# Approximate values from a learned model for materials that may not exist (not calculations)

ML-r2SCAN+rVV10 gives Y4RhTe2Se (space group P2/m) a bulk modulus K of 68 GPa.
ML-r2SCAN meta-GGA gives SrCaSn2O6 (space group R-3) a bulk modulus K of 109 GPa.
ML-r2SCAN meta-GGA predicts that lithium platinum hydride (Li2PtH4) (space group I4/mmm) has a bulk modulus K of 38.3 GPa.
ML-r2SCAN meta-GGA predicts that holmium aluminum antimonide (Ho2AlSb8) (space group P4/mmm) has a bulk modulus K of 58 GPa.
ML-r2SCAN meta-GGA gives Ho2ScHfRe6Ir2 (space group P3m1) a bulk modulus K of 238 GPa.
ML-r2SCAN+U predicts that Ba6Sc2Mn9In6O30 (space group R-3m) has a bulk modulus K of 138 GPa.
ML-r2SCAN+U predicts that titanium tin lead oxide (TiSnPbO6) (space group Pbcn) has a bulk modulus K of 179 GPa.
ML-r2SCAN meta-GGA predicts that the Mg-Ni-Au compound Mg4NiAu3 (space group P4/mmm) has a bulk modulus K of 92 GPa.
ML-r2SCAN meta-GGA gives Sr3Pd2Zr4 (space group C2/m) a bulk modulus K of 40.9 GPa.
ML-r2SCAN meta-GGA gives lanthanum manganese zirconium sulfide (La2MnZrS6) (space group Pm) a bulk modulus K of 71 GPa.
ML-r2SCAN meta-GGA predicts that the Y-Al-Co-Ir compound Y12AlCo6Ir3 (space group C2/m) has a bulk modulus K of 73 GPa.
ML-r2SCAN meta-GGA predicts that LaTi2AlFe12Ni5 (space group Cmmm) has a bulk modulus K of 141 GPa.